Estimated by a model fitted to DFT

Crystal & System & Functional & Binding energy evaluated at mid-gap [eV] \\
\hline
baddeleyite-type HfO2 & In_Hf substitutional defect immediately neighbouring an extra Na atom between lattice sites & surrogate HSE06 & 0.51 \\